Estimated by a model fitted to DFT

According to estimated HSE06, P on Si's site next to interstitial Li in alpha-quartz SiO2 (remark: shallow levels aren't counted) has an energy of the +2/0 transition above the valence band top of 4.31 eV.

At the ML-predicted hybrid DFT (HSE06) level, interstitial Ni next to interstitial vanadium (V, which isn't a vacancy) in monoclinic ZrO2 [P21/c] (remark: shallow levels aren't counted) shows an acceptor ionization energy (1-/0) of 4.65 eV.

According to ML-estimated HSE06, substitutional C on the Hf site and Lu at a site normally held by Hf on neighbouring sites in monoclinic HfO2 [P21/c] (remark: shallow levels aren't counted) has a (+1/0) level measured from the valence band maximum of 0.71 eV.

At the estimated HSE06 level, a complex of a substitutional Bi impurity and a vanadium interstitial defect in c-Si (remark: shallow levels aren't counted) shows a (+1/0) CTL above the VBM of 0.81 eV.

According to ML-HSE06, Pt at a Si site beside C replacing a Si atom in 4H-SiC (remark: shallow levels aren't counted) has a transition level above valence band (-2/-3) of 3.03 eV.

At the estimated HSE06 level, C on N's site next to interstitial Cu in hexagonal GaN (remark: shallow levels aren't counted) shows a position of the +2/+1 level above the VBM of 0.16 eV.

According to surrogate HSE06, S at a site normally held by N as a nearest neighbour of a single Al atom replacing N in wurtzite AlN (remark: shallow levels aren't counted) has a +3/+2 ionization level above the VBM of 2.29 eV.

At the estimated HSE06 level, a nearest-neighbor pair of zinc replacing a germanium atom and calcium in place of one germanium atom in rutile GeO2 [P42/mnm] (remark: shallow levels aren't counted) shows a (-1/-2) level measured from the valence band maximum of 1.5 eV.